{"formula": "Y3Mg14Ga5Pd2Rh", "sg": "P-6, No. 174", "xc": "ML-DFT (r2SCAN)", "plasma energy [eV]": 3.1}
{"formula": "Ba4In2Te2Se5", "sg": "P4/mbm, No. 127", "case": "K on the Ba site", "xc": "ML-r2SCAN+rVV10 with HSE06 band edges", "remark": "further charges may be stable", "E(0/-) - E_VBM [eV]": 0.4}
{"formula": "amorphous La61B39 oxide", "xc": "ML-r2SCAN+rVV10", "remark": "a learned potential made the glass", "energy of formation [eV atom⁻¹]": -3.4}
{"formula": "RbTbS2", "sg": "R-3m", "xc": "ML-hybrid DFT (HSE06)", "ion-clamped dielectric constant": 4.4}
{"formula": "BaSr2GaO4F", "sg": "I4/mcm", "case": "Mg on Ga's site", "xc": "ML-DD-RSH-CAM", "remark": "further charges may be stable", "E(0/-) - E_VBM [eV]": 2.3}
{"formula": "In0.0625Ga0.9375N/GaN interface on Mg0.3125Zn0.6875O(10−10)", "xc": "ML-HSE06+SOC", "remark": "this method failed a lab check", "hole barrier from the first layer into the second layer [eV]": 0.0}
{"formula": "Ba3CoSb2O9", "sg": "P-3m1, No. 164", "case": "(01-12) surface", "xc": "ML-DFT (r2SCAN)", "IP [eV]": 4.3}
{"formula": "amorphous Al53Y30Si17 oxide", "xc": "an ML model of a learned potential", "mass density ρm [g/cc]": 3.6}
{"formula": "Nb12MoO33", "sg": "C2, No. 5", "case": "(001) surface", "xc": "ML-DFT (r2SCAN)", "IP [eV]": 7.2}
{"formula": "Ga2Pd3Pt10", "sg": "Pnma, No. 62", "xc": "ML-DFT (PBEsol)", "room-temperature resistivity [micro-ohm cm]": 51}
{"formula": "Ra4CuAsS3", "sg": "C2", "case": "Cu and Ra on each other's sites, charge: 0", "xc": "ML-DFT (r2SCAN)", "formation energy of a pair of neighbouring anti-site defects [eV]": 3.0}
{"formula": "Mg4Ga4SeS6O3", "sg": "Cmcm, No. 63", "xc": "ML-DFT (r2SCAN)", "estimated band gap [eV]": 2.2}
{"formula": "a-Nb0.9Dy0.1O1.75N0.44 on a Si substrate", "xc": "ML-r2SCAN with hybrid band edges", "remark": "a learned potential made the glass; this method failed a lab check; 4f levels left out", "CBO (insulator relative to the semiconductor) [eV]": 0.0}
{"formula": "Na4B5C5", "sg": "C2/m, No. 12", "xc": "ML-DFT (r2SCAN)", "plasma energy [eV]": 2.8}
{"formula": "CoPt6Cu2", "sg": "P-31m, No. 162", "xc": "ML-DFT (r2SCAN)", "K0 [GPa]": 233}
{"formula": "Lu2FeHg", "sg": "Fm-3m, No. 225", "case": "(110) surface", "xc": "ML-BEEF-vdW, on RPBE's structures", "adsorption energy ΔE_H calculated with the BEEF-vdW functional [eV]": -0.8}